ML estimates for known or invented materials.

orthorhombic Nb₂B₃(010)/α-Li₂O(111), lattice match 2; ML-r2SCAN+rVV10 (remark: this method failed a lab check); work of separation 1.04 J/m²
Im-3m Na(111) on P42/mnm MgF2(110); ML-r2SCAN+rVV10 (remark: this method failed a lab check); work of separation 0.43 J/m²
tetragonal tin(110)/rhombohedral LaCuO₂(01-12); ML-r2SCAN+rVV10 (remark: this method failed a lab check); work of separation 0.67 J/m²
hexagonal niobium diselenide (0001)/face-centered cubic palladium(111); ML-r2SCAN+rVV10 (remark: this method failed a lab check); work of separation 1.83 J/m²
Cmcm YGe3(010) on R-3m Ba3V2O8(0001); ML-r2SCAN+rVV10 (remark: this method failed a lab check); work of separation 1.03 J/m²
cubic TiIr₃(100)/orthorhombic indium(I) iodide (010); ML-r2SCAN+rVV10 (remark: this method failed a lab check); work of separation 1.77 J/m²
P63/mmc WS2(0001) on F-43m BeS(111)A, fit 2; ML-r2SCAN+rVV10 (remark: this method failed a lab check); work of separation 0.40 J/m²
tetragonal MnPd(001)/monoclinic lanthanum disilicate (001); ML-r2SCAN+rVV10 (remark: this method failed a lab check); work of separation 1.21 J/m²
monoclinic yttrium niobate (22-1)/triclinic magnesium pyrovanadate (001); ML-r2SCAN+rVV10 (remark: this method failed a lab check); work of separation 1.51 J/m²
tetragonal tin(110)/rhombohedral barium hexafluorostannate (10-10); ML-r2SCAN+rVV10 (remark: this method failed a lab check); work of separation 0.25 J/m²
D03 triiron silicide (111)/hexagonal silicon nitride (0001), lattice match 2; ML-r2SCAN+rVV10 (remark: this method failed a lab check); work of separation 3.63 J/m²
trigonal CaMg₂As₂(0001)/cubic zinc aluminate (100), lattice match 2; ML-r2SCAN+rVV10 (remark: this method failed a lab check); work of separation 2.01 J/m²
PbFCl-type lanthanum fluorosulfide (001)/tetragonal Ba₂ZrO₄(001); ML-r2SCAN+rVV10 (remark: this method failed a lab check); work of separation 0.49 J/m²
B2 NdZn(100)/tetragonal zinc germanium arsenide (100); ML-r2SCAN+rVV10 (remark: this method failed a lab check); work of separation 2.56 J/m²
C2/m AlNbO4(20-1) on I-42d CuGaSe2(101), fit 2; ML-r2SCAN+rVV10 (remark: this method failed a lab check); work of separation 0.51 J/m²
Cmcm La3TaO7(110) on C2/c Nb2O5(001); ML-r2SCAN+rVV10 (remark: this method failed a lab check); work of separation 1.49 J/m²
pyrite-type platinum diarsenide (100)/fcc copper(111), lattice match 2; ML-r2SCAN+rVV10 (remark: this method failed a lab check); work of separation 2.36 J/m²
tetragonal HfSiS(001)/tetragonal Ca₄Sb₂O(001); ML-r2SCAN+rVV10 (remark: this method failed a lab check); work of separation 0.52 J/m²
tetragonal tantalum dioxide (110)/orthorhombic iridium monosilicide (011); ML-r2SCAN+rVV10 (remark: this method failed a lab check); work of separation 1.67 J/m²
Pm-3m LaCd(100) on Fddd TiSi2(010); ML-r2SCAN+rVV10 (remark: this method failed a lab check); work of separation 2.58 J/m²
fcc copper(111)/cubic bismuth orthosilicate (110); ML-r2SCAN+rVV10 (remark: this method failed a lab check); work of separation 0.89 J/m²
cubic titanium nitride (100)/trigonal CaMg₂Bi₂(0001); ML-r2SCAN+rVV10 (remark: this method failed a lab check); work of separation 0.81 J/m²
tetragonal hafnium dihydride (101)/orthorhombic IrGe(101); ML-r2SCAN+rVV10 (remark: this method failed a lab check); work of separation 3.03 J/m²
tetragonal BST50(100) [perovskite (110)]/tetragonal AlGaAs₂(100) [zincblende (110)]; ML-r2SCAN+rVV10 (remark: this method failed a lab check); work of separation 1.59 J/m²